Surrogate-model predictions

When Co2AlSi2(0001) grown on MoSi2(001) is calculated with ML-r2SCAN+rVV10, the work of separation per unit area is 3.26 J/m². When Tm(10-10) grown on La4Ti3O12(10-14) is calculated with ML-r2SCAN+rVV10 (remark: this method failed a lab check: work of separation), the work of separation per unit area is 2.61 J/m². When Imma BaPbO3(001) on P42/nmc HfO2(100) is calculated with ML-r2SCAN+rVV10, the work of separation per unit area is 2.21 J/m². We ran ML-r2SCAN+rVV10 on InOF(011) grown on ErAuSn(110) and found that its work of separation per unit area is 2.06 J/m². We ran ML-r2SCAN+rVV10 on ZnSe(111)B grown on AcCl3(10-10) and found that its work of separation per unit area is 0.24 J/m². When Fm-3m VN(100) on Pm-3m FeRh(100) is calculated with ML-r2SCAN+rVV10, the work of separation per unit area is 4.9 J/m². When Cr(111) grown on InP(111)A is calculated with ML-r2SCAN+rVV10 (remark: this method failed a lab check: work of separation), the work of separation per unit area is 3.26 J/m². When ZnPtF6(01-12) grown on Ba2PbO4(110) is calculated with ML-r2SCAN+rVV10, the work of separation per unit area is 1.12 J/m². We ran ML-r2SCAN+rVV10 on P63/mmc Ho(0001) on Fm-3m Al(100) and found that its work of separation per unit area is 2.62 J/m². We ran ML-r2SCAN+rVV10 on WSi2(001) grown on Ni2Si(001) and found that its work of separation per unit area is 3.79 J/m². When Co2FeAl(111) grown on Mo2C(010) is calculated with ML-r2SCAN+rVV10, the work of separation per unit area is 5.15 J/m². We ran ML-r2SCAN+rVV10 on Fm-3m Au(110) on P4/mmm CoPt(101) and found that its work of separation per unit area is 2.61 J/m². When P63/mmc Tc(0001) on I4/mmm Hf3Te2(001) is calculated with ML-r2SCAN+rVV10, the work of separation per unit area is 1.41 J/m². When P4/nmm BiOF(001) on Pnnm Bi2O2S(021) is calculated with ML-r2SCAN+rVV10, the work of separation per unit area is 0.38 J/m². We ran ML-r2SCAN+rVV10 on CrB4(001) grown on FeAs2(010) (remark: this method failed a lab check: work of separation) and found that its work of separation per unit area is 2.56 J/m². We ran ML-r2SCAN+rVV10 on tetragonal YSi2(101) grown on KSmS2(10-11) (remark: this method failed a lab check: work of separation) and found that its work of separation per unit area is 0.95 J/m².